Predictions of a model fitted to DFT for real and hypothetical materials

compound & symmetry & case & method & remark & result \\
\hline
ZnAl2S4 & Cc & S migration by the interstitial mechanism, path: the easiest & ML-HSE06 on a learned potential's paths & - & migration barrier 0.56 eV \\
KAg(NO3)2 & P21/c & - & ML-DFT (r2SCAN) & without LO-TO splitting & top optical phonon 1462 cm-1 \\